Properties predicted by machine learning for possibly hypothetical materials (not calculations).

We ran ML-r²SCAN on CuMg5Bi4 (I4) and found that its L* value is 75.6.